Values estimated by a neural network for possibly hypothetical materials (not calculations).

At the ML-r²SCAN level, Y3Mg6In10CuAg2 in Cmmm shows an absorption cross section per particle volume (C_abs/V) for a small sphere immersed in water, 700 to 1350 nm of 3.48 μm²/μm³.
At the ML-r²SCAN level, Y2ScIn in P21/m shows an absorption cross section per particle volume (C_abs/V) for a small sphere immersed in water, 700 to 1350 nm of 5.63 μm²/μm³.